SnHgRb2 [Cmcm] by ML-r2SCAN => cohesive energy with spin-orbit coupling 1.7 eV/atom
Ga3IrPd2Hf3 [P-62m] by ML-r2SCAN => cohesive energy with spin-orbit coupling 5.4 eV/atom
Y6Hf3Al9Pt10 [Pm] by ML-r2SCAN => cohesive energy with spin-orbit coupling 5.7 eV/atom
AgPbSbS3 [P21/m] by ML-r2SCAN+rVV10 => cohesive energy with spin-orbit coupling 3.1 eV/atom
InCu2Te2S [Cc] by ML-r2SCAN => cohesive energy with spin-orbit coupling 3.2 eV/atom
Ta6SbN [R-3] by ML-r2SCAN => cohesive energy with spin-orbit coupling 6.9 eV/atom
Ac4(Ir4O10)(SO4)4 [P-1] by ML-r2SCAN => cohesive energy with spin-orbit coupling 5.2 eV/atom
La2Te2S2O13 [P-1] by ML-r2SCAN => cohesive energy with spin-orbit coupling 5.0 eV/atom
ClInSe2 [I-42m] by ML-r2SCAN+rVV10 => cohesive energy with spin-orbit coupling 2.9 eV/atom
Ti13Al3CuTe18Ir3 [R-3] by ML-r2SCAN => cohesive energy with spin-orbit coupling 4.2 eV/atom
GaCuIrRh [F-43m] by ML-r2SCAN => cohesive energy with spin-orbit coupling 4.9 eV/atom
PtLa2Ge2 [I41md] by ML-r2SCAN => cohesive energy with spin-orbit coupling 5.2 eV/atom